Machine-learning estimates, not calculations

With estimated r2SCAN+rVV10, we obtain for a film of fluorite-type nickel disilicide (111) on cubic lead sulfide (111) (remark: this method failed a lab check: work of separation) a work of separation W_sep of 0.51 J m⁻².

With estimated r2SCAN+rVV10, we obtain for a film of cubic iridium(100) on orthorhombic Bi2TeO5(100) (remark: this method failed a lab check: work of separation) a work of separation W_sep of 1.36 J m⁻².

Calculations on a film of tetragonal dihafnium silicide (001) on cubic gallium nitride (110) with estimated r2SCAN+rVV10 (remark: this method failed a lab check: work of separation) yield a work of separation W_sep of 3.49 J m⁻².

Calculations on a film of orthorhombic niobium monoboride (001) on β′-TaRu(101) with estimated r2SCAN+rVV10 yield a work of separation W_sep of 4.6 J m⁻².